Task: estimate the ML-RPBE result for the (11-21) surface of FeB (P-6m2).
Answer: energy of hydrogen adsorption with the revised Perdew–Burke–Ernzerhof (RPBE) functional -0.27 eV

Task: estimate the ML-RPBE result for a (001) slab of LaNiAl4 (Pmma).
Answer: energy of chlorine adsorption with the revised Perdew–Burke–Ernzerhof (RPBE) functional -2.22 eV